Estimates for ideal, clean interfaces

formula & method & remark & work of separation [J/m²] \\
\hline
ZrGe₂(021)/Re(0001) stack & ML-r2SCAN+rVV10 & - & 3.29 \\
cubic ZnS(110)/Ar(111) stack & ML-r2SCAN+rVV10 & - & 0.14 \\
Sn(100) on Ti2N(110) (anti-rutile structure) & ML-r2SCAN+rVV10 & this method has passed no lab check, and failed one on pairs that react & 2.7 \\
Co₂Si(001)/NiAl(110) stack & ML-r2SCAN+rVV10 & - & 3.38 \\